Estimated by a model fitted to DFT

[ML-HSE06] alpha-quartz silica, K–Be defect pair (K_{i}–Be_{i}) (remark: shallow levels aren't counted): trap level Et − Ev (+1/-1) = 6.71 eV
[ML-HSE06] silicon, Fe–Sn defect pair (Fe_{i}–Sn_{Si}) (remark: shallow levels aren't counted): trap level Et − Ev (+1/0) = 0.79 eV
[ML-estimated HSE06] m-hafnium oxide, C–B defect pair (C_{O}–B_{Hf}) (remark: shallow levels aren't counted): trap level Et − Ev (+5/+3) = 2.02 eV
[ML-HSE06] α-Al2O3 (R-3c), Hf on Al's site next to interstitial Be (remark: shallow levels aren't counted): trap level Et − Ev (-1/-2) = 7.98 eV
[ML-estimated HSE06] h-boron nitride, Na–vacancy defect pair (Na_{i}–V_{N}) (remark: shallow levels aren't counted): trap level Et − Ev (-1/-2) = 5.39 eV
[estimated HSE06] ordered Hf0.5Zr0.5O2 (Pc), P–B defect pair (P_{Hf}–B_{Zr}), ordered alloy structure (remark: shallow levels aren't counted): trap level Et − Ev (+2/+1) = 0.82 eV
[ML-estimated HSE06] beta-gallium oxide, P–Nb defect pair (P_{Ga}–Nb_{Ga}) (remark: shallow levels aren't counted): trap level Et − Ev (+3/+2) = 2.93 eV
[estimated HSE06] gallium nitride, Y–Fe defect pair (Y_{Ga}–Fe_{Ga}) (remark: shallow levels aren't counted): trap level Et − Ev (+1/0) = 0.06 eV